Approximate values from a learned model for possibly hypothetical materials

1. Ba₃AlN₃ [P6₃/m], at 300 K: ML-r2SCAN k_L (no isotope scattering) 2.39 W/m-K
2. KIn₃S₅ [R32], at 300 K: ML-r²SCAN+rVV10 k_L (no isotope scattering) 0.73 W/m-K
3. AgV₂F₇ [P1̄], at 300 K: ML-r2SCAN k_L (no isotope scattering) 1.76 W/m-K
4. Sr3Cu2Cd2As4 [P-3m1], at 300 K: ML-r²SCAN+rVV10 k_L (no isotope scattering) 3.24 W/m-K
5. K4SrCl6 [R-3c], at 300 K: ML-r²SCAN+rVV10 k_L (no isotope scattering) 0.69 W/m-K
6. Cd₅Si₃Te₁₀S₄ [P3m1]: ML-r²SCAN+rVV10 Tr(κ_L)/3 of the isotopically pure material at 300 K (BTE, r2SCAN functional) 0.99 W/m-K
7. SbAsO4 [C2/c], at 300 K: ML-r2SCAN k_L (no isotope scattering) 2.96 W/m-K
8. BaAsO₂Cl [Cmcm]: ML-r2SCAN Tr(κ_L)/3 of the isotopically pure material at 300 K (BTE, r2SCAN functional) 3.7 W/m-K
9. BaV₂GeO₈ [P3̄], at 300 K: ML-r2SCAN k_L (no isotope scattering) 2.18 W/m-K
10. GeS [C2/m], at 300 K: ML-r²SCAN+rVV10 k_L (no isotope scattering) 5.6 W/m-K
11. BiGaS₃ [R3m]: ML-r²SCAN+rVV10 Tr(κ_L)/3 of the isotopically pure material at 300 K (BTE, r2SCAN functional) 2.02 W/m-K
12. LiNb₃Sn₆O₁₇ [P6̄2c], at 300 K: ML-r2SCAN k_L (no isotope scattering) 2.66 W/m-K
13. Lu₄HfSeO₁₁ [C2], temperature: 300: ML-r2SCAN Tr(κ_L)/3 of the isotopically pure material at 300 K (BTE, r2SCAN functional) 7.3 W/m-K
14. LaY₃W₄N₁₂ [C2/c], at 300 K: ML-r2SCAN k_L (no isotope scattering) 4.2 W/m-K
15. Ni2V2O7 [P21/c], at 300 K: ML-r²SCAN+U k_L (no isotope scattering) 8.5 W/m-K
16. Na₂LaAcO₂N₂H₂ [C2/m], at 300 K: ML-r2SCAN k_L (no isotope scattering) 3.15 W/m-K